Calculated results with some random noise added

Calculations on Al substituting for Hf paired with a Ti atom occupying a Hf site in polar orthorhombic HfO2 with approximate HSE06 yield a binding energy of the -1 complex of 0.24 eV.

With approximate HSE06, we obtain for Li on the Ga sublattice with one Be atom in place of a host Ga atom as its nearest neighbour in alpha-GaN (remark: the host may rearrange around Be_Ga–Li_Ga(0)) a 0/-2 level, VBM-referenced of 1.17 eV.

Calculations on substitutional F on the C sublattice beside C replacing a Si atom in 4H-SiC with approximate HSE06 yield a ε(0/-1) above the valence band maximum of 3.04 eV.

With approximate HSE06, we obtain for S in place of one N atom next to a vacant N site in wurtzite AlN (remark: S_N–v_N(+4) may not be converged) a stabilization energy of the pair in S_N(+1) + v_N(+3) → S_N–v_N(+4) of -1.17 eV.

With approximate HSE06, we obtain for the Zn_Al-V_Al complex in α-Al2O3 (remark: Zn_Al–v_Al(+2) can rearrange into a lower defect; Zn_Al–v_Al can rearrange into a lower defect; v_Al(+3) can rearrange into a lower defect; the host may rearrange around v_Al(+3); v_Al can rearrange into a lower defect) a binding energy (Fermi level at the valence band's top) of -0.45 eV.

Calculations on the Ga_Zr-Nb_Zr complex in monoclinic ZrO2 with approximate HSE06 yield an energy of the 0/-1 transition above the valence band top of 3.57 eV.